At the ML-r²SCAN level, O₁₂Si₂Sr₄TiZr (space group Pm, no. 6) shows a sound velocity v_T (shear mode) of 3.98 km/s.
According to ML-r²SCAN, Ge₂Hf₃S₈(311̄) (space group C2/m, no. 12) has a predicted band gap at the surface of 0.86 eV.